MoTe<sub>2</sub>(0001) [P6<sub>3</sub>/mmc] with a PbCl<sub>2</sub>(101) [Pnma] overlayer by ML-r2SCAN+rVV10 -> minimum interfacial distance 3.48 Å
P4/nmm PbClF(001) on P2/c ScTaO4(11-1) by ML-r2SCAN+rVV10 -> minimum interfacial distance 2.42 Å
Bi<sub>2</sub>TeO<sub>5</sub>(100) [Aem2] with a KCl(110) [Fm-3m] overlayer by ML-r2SCAN+rVV10 -> minimum interfacial distance 2.75 Å
ZnAs<sub>2</sub>(100) [P2<sub>1</sub>/c] with a ScAlN<sub>2</sub>(110) [Pmc2<sub>1</sub>] [wurtzite (10-10)] overlayer by ML-r2SCAN+rVV10 -> minimum interfacial distance 1.96 Å
CuAlO<sub>2</sub>(01-12) [R-3m] with a W(110) [Im-3m] overlayer by ML-r2SCAN+rVV10 -> minimum interfacial distance 2.09 Å
Cu<sub>3</sub>AsS<sub>4</sub>(010) [Pmn2<sub>1</sub>] with a HfN(100) [Fm-3m] overlayer by ML-r2SCAN+rVV10 -> minimum interfacial distance 2.50 Å
P63/mmc Nb2AlC(0001) on R-3m Bi2Se3(0001) by ML-r2SCAN+rVV10 -> minimum interfacial distance 2.53 Å
WSe<sub>2</sub>(0001) [P6<sub>3</sub>/mmc] with a ZnSe(110) [F-43m] overlayer, fit 2 by ML-r2SCAN+rVV10 -> minimum interfacial distance 3.51 Å